Rough figures, taken from calculations and perturbed at random.

Note on S_Si at the a-Ti₀.₅₀Si₀.₅₀/Si interface (wide sample 2, layer 1, site 7, nearest neighbors: 4 Ti, 3 Si): shift of the electron barrier with approximate r²SCAN (VASP, unrelaxed) is -0.05 eV.
Entry for In for Si in plane 5 (site 1, with 4 Si as neighbours) at a contact of amorphous Mo0.33Si0.67 on Si, sample 4: approximate r²SCAN (VASP, relaxed, spin orbit: False) shift of the electron barrier = about 0.40 eV.
For the Sn dopant occupying Si site 1 in plane 1 of an amorphous Ti₀.₅₀Si₀.₅₀ contact to Si (3 Ti and 3 Si nearest neighbors, sample 7), the shift of the electron barrier at the approximate r²SCAN (VASP, relaxed) level of theory is about -0.1 eV.
At the approximate HSE06+SOC level, the shift of the electron barrier for the B dopant occupying Si site 2 in plane 1 of an amorphous Ti₀.₃₃Si₀.₆₇ contact to Si (1 Ti and 4 Si nearest neighbors, sample 3) is about 0.0 eV.
Density functional theory with approximate r²SCAN (VASP, relaxed) puts the shift of the electron barrier for Al for Si in plane 4 (site 1, with 4 Si as neighbours) at a contact of amorphous Ti0.50Si0.50 on Si, sample 11 at 0.49 eV.
The shift of the electron barrier that approximate r²SCAN (Ansatz, on VASP's structure) assigns to sample 14 of the contact of amorphous Ti₀.₅₀Si₀.₅₀ on silicon with Si replaced by Sn at plane 4, site 1 (4 Si neighbours) is -0.1 eV.
Modelling Sb in a void of the film (site 2, with 3 Ti and 6 Si as neighbours) at a contact of amorphous Ti0.50Si0.50 on Si, sample 1 with approximate HSE06+SOC, one finds that the shift of the electron barrier is about 0.16 eV.
With exchange and correlation described by approximate r²SCAN (Ansatz, on VASP's structure, force limit: 0.01), the shift of the electron barrier for P substituting for Si in the film (site 23, 7 Ti and 2 Si neighbors) of the amorphous Ti₀.₅₀Si₀.₅₀/Si contact (wide sample 7) is about -0.1 eV.
When sample 10 of the contact of amorphous Ti₀.₅₀Si₀.₅₀ on silicon with Si replaced by B at plane 3, site 1 (4 Si neighbours) is treated with approximate r²SCAN (VASP, relaxed), the shift of the electron barrier is about 0.52 eV.
For the shift of the electron barrier for an amorphous Ti₀.₅₀Si₀.₅₀ contact on Si (sample 1) with Ga in place of the Si atom at site 5 in the film (adjacent to 5 Ti and 3 Si), the approximate r²SCAN (VASP, unrelaxed) value is 0.14 eV.
The value we adopt for the approximate HSE06+SOC shift of the electron barrier of Al replacing Si in atomic layer 3 of the interface between amorphous Ti₀.₅₀(Si,Ge)0.50 and Si₀.₅Ge₀.₅ (site 1, coordinated to 1 Ge and 3 Si, wide sample 3) is 0.2 eV.
If you need the shift of the electron barrier for Sb for Ge in plane 4 (site 3, with 1 Ge and 3 Si as neighbours) at a contact of amorphous Ti0.50(Si,Ge)0.50 on Si0.5Ge0.5, sample 4, approximate r²SCAN (VASP, relaxed, force limit: 0.01, spin orbit: False) gives about -0.58 eV.
